Approximate values from a learned model for known or invented materials.

With ML-r²SCAN, we obtain for Ti3Au/SiGe (001) a γ_int of 0.05 J m⁻². With ML-r²SCAN, we obtain for MgIn/BP (001) a γ_int of 0.73 J m⁻². With ML-r²SCAN, we obtain for Nb3In/GaN (0001) a γ_int of 0.35 J m⁻². Calculations on TiAl2/Si (111), with interfacial Te with ML-r²SCAN yield a γ_int of 1.12 J m⁻². With ML-r²SCAN, we obtain for Ti2N/AlGaAs2 (110) a γ_int of 1.13 J m⁻². With ML-r²SCAN, we obtain for TaC/BP (110) a γ_int of 1.82 J m⁻². With ML-r²SCAN, we obtain for Cr3Ge/SiGe (110) a γ_int of 1.56 J m⁻². Calculations on V3B2/BAs (110) with ML-r²SCAN yield a γ_int of 1.84 J m⁻². Calculations on HfMo2/ZnO (0001) with ML-r²SCAN yield a γ_int of -4.20 J m⁻². With ML-r²SCAN, we obtain for VB/AlGaN2 (10-10) a γ_int of 2.77 J m⁻². Calculations on Nb5Si3 on Ge(110) with ML-r²SCAN yield a γ_int of 1.19 J m⁻². With ML-r²SCAN, we obtain for MgIn on GaAs(001) a γ_int of 0.26 J m⁻². With ML-r²SCAN, we obtain for TaAl3/Si (110), with interfacial Cl a γ_int of 0.96 J m⁻². Calculations on Hf3Rh5 on AlGaN2(000-1) with ML-r²SCAN yield a γ_int of 1.72 J m⁻². Calculations on PtAl2/AlGaN2 (10-10) with ML-r²SCAN yield a γ_int of 1.17 J m⁻². Calculations on NbN/CdS (0001) with ML-r²SCAN yield a γ_int of -0.17 J m⁻².